Predictions of a model fitted to DFT for materials that may not exist.

Compound, Space group, Method, Result
Ga2Ag2Sb2O7, No. 157, ML-DFT (r2SCAN), estimated E_gap 2.23 eV
YIrC4N4, No. 87, ML-r2SCAN+rVV10, ΔEf -0.21 eV/atom